ML-r²SCAN shifted to the HSE06 gap predicts that LiRuSeO6 (space group P-31c) has an estimated absorption threshold measured from the band-gap energy of 0.093 eV.